ML-r²SCAN+rVV10 predicts that tetragonal In4GeSb2Po (I-42m, No. 121) has a reflectivity at the bottom of the spectral dip of 38.2 %. ML-r²SCAN gives orthorhombic La2CuAl3 (Pmm2, No. 25) a reflectivity at the bottom of the spectral dip of 46.6 %. ML-r²SCAN predicts that monoclinic ordered Ba0.375Sr2.625Ti4 (Pm, No. 6) has a reflectivity at the bottom of the spectral dip of 47.8 %. ML-r²SCAN predicts that tetragonal Ti2NiZn (P4/mmm, No. 123) has a reflectivity at the bottom of the spectral dip of 45.0 %. ML-r²SCAN gives trigonal GaTi3S6 (P-31c, No. 163) a reflectivity at the bottom of the spectral dip of 25.7 %. ML-r²SCAN predicts that cubic MgAl12Rh (Fm-3c, No. 226) has a reflectivity at the bottom of the spectral dip of 72.8 %. ML-r²SCAN gives tetragonal Sc3PtAu2 (P4/mmm, No. 123) a reflectivity at the bottom of the spectral dip of 21.7 %. ML-r²SCAN gives NbRu (P4/mmm) a reflectivity at the bottom of the spectral dip of 53.5 %. ML-r²SCAN gives monoclinic ScAuMg11 (C2/m, No. 12) a reflectivity at the bottom of the spectral dip of 70.3 %. ML-r²SCAN predicts that tetragonal Hf2Ru3Zn (P4/mmm, No. 123) has a reflectivity at the bottom of the spectral dip of 42.0 %. ML-r²SCAN predicts that Sr2Zn3InGe4 (P-4m2) has a reflectivity at the bottom of the spectral dip of 49.6 %. ML-r²SCAN predicts that cubic MgRuGa3 (Pm-3m, No. 221) has a reflectivity at the bottom of the spectral dip of 43.3 %.